Estimated by a model fitted to DFT

beta-SiC, pair made of a hydrogen-on-silicon substitution and a tin-on-carbon substitution (H_Si–Sn_C) by ML-predicted HSE06 hybrid DFT → binding energy of the complex (neutral defects, isolated defects minus complex) 4.08 eV
monoclinic HfO2 (P21/c, No. 14), pair made of a lithium-on-hafnium substitution and a silicon-on-hafnium substitution (Li_Hf–Si_Hf) by ML-predicted HSE06 hybrid DFT → binding energy of the complex (Li_Hf³⁻ + Si_Hf⁰ ⇌ (Li_Hf-Si_Hf)³⁻, isolated defects minus complex) 1.01 eV